Surrogate-model predictions

| crystal | functional | remark | work of separation W_sep [J/m²] |
|---|---|---|---|
| orthorhombic Na₂S₅(110) covered by tetragonal Ga₂AsP(100) [zincblende (110)] | surrogate r2SCAN+rVV10 | - | 0.53 |
| monoclinic Te₂O₅(10-1) covered by L10 MnPt(101) | surrogate r2SCAN+rVV10 | this method failed a lab check: work of separation | 2.25 |
| Al(111) on top of Pd₂Si(0001) | surrogate r2SCAN+rVV10 | this method has passed no lab check, and failed one on pairs that react | 2.84 |
| Fm-3m Ir(111) on Pn-3m Ag2O(100) | surrogate r2SCAN+rVV10 | this method failed a lab check: work of separation | 2.8 |
| Pm-3m NbRh3(100) on P-3m1 Tm2O2S(0001) | surrogate r2SCAN+rVV10 | this method failed a lab check: work of separation | 2.39 |
| trigonal SrMg₂N₂(0001) covered by rutile IrO₂(110) | surrogate r2SCAN+rVV10 | this method failed a lab check: work of separation | 2.1 |
| tetragonal W₅Si₃(110) covered by tetragonal Ta₅Si₃(110) | surrogate r2SCAN+rVV10 | - | 5.72 |
| hexagonal Nb₃Se₄(10-10) covered by orthorhombic V₂C(110) | surrogate r2SCAN+rVV10 | - | 2.62 |